Source of all values: a machine-learned model estimating the named method's output, not calculations or measurements. Some random noise has been added.

The entry for the interface between Sn(100) and β-gallia-type Al2O3(100) containing F impurities at 6.1e14 cm⁻² (remark: this method failed a lab check: a work of adhesion's change between two substrates) records the estimated r2SCAN+rVV10 relaxed work of adhesion as 0.6 J m⁻².
The estimated DFT-r2SCAN result for the work of separation of the Ni(111)/Hf-ended SrHfO3(010) interface after the addition of 8.0 atoms of N per square nanometre (remark: not checked against measurements) is 1.1 J m⁻².
This section concerns the Co–Cu complex (Co(i)–Cu(Si)) in diamond cubic Si, whose pairing energy (> 0 is attractive) for neutral defects in estimated DFT-HSE06 is 1.91 eV.
In the case of Re on Ge's site next to interstitial Au in zinc-blende SiGe (F-43m, an ordered alloy), the E$_b$ (positive means attraction) for neutral defects from estimated DFT-HSE06 is 1.1 eV.
The estimated DFT-HSE06 functional places the binding energy for ML MoSe2 containing a single Sr atom replacing Mo and one C atom in place of a host Se atom as nearest neighbours (remark: all defects neutral) at 1.3 eV.
When the complex formed when B at an interstitial site joins the P2V cluster in Si (remark: all defects neutral) is treated with estimated DFT-HSE06, the stepwise interstitial binding energy is 5.7 eV.
The short answer is that the estimated DFT-HSE06 complex binding energy for neutral pair from neutral constituents (energy released on pairing) for a pair made of substitutional As on the O site and Ti at an interstitial site (As_O–Ti_i) in tetragonal SnO is about 0.8 eV.
Turning to the complex formed by a substitutional C impurity at the Sb site and a Na interstitial defect ($\mathrm{C_{Sb}}$–$\mathrm{Na_{i}}$) in zinc-blende GaSb, the estimated DFT-HSE06 binding energy (neutral defects, energy cost of separating the pair) amounts to 0.48 eV.
The estimated DFT-HSE06 result for the E_b (positive = bound) for neutral defects of the magnesium–ruthenium complex (Mg_Ge–Ru_i) in diamond-cubic germanium is 1.9 eV.
System: the Ru(0001)/LaAlO3(10-14) interface after the addition of H at a dose of 7.4e14 cm^-2 (remark: not checked against measurements); functional: estimated DFT-r2SCAN; relaxed interfacial work of separation: about 0.8 J m⁻².
Applied to an extra Cl atom between lattice sites located at the Si(001)/HfGe boundary (remark: an idealized interface), estimated DFT-r2SCAN gives the best-site segregation energy (interface minus semiconductor interior) as -3.4 eV.
For the Re(0001)-on-rutile-type TiO2(101) interface carrying Mn impurities at 6.0e14 cm⁻² (remark: not checked against measurements), the estimated DFT-r2SCAN relaxed film-substrate work of separation is 1.8 J m⁻².
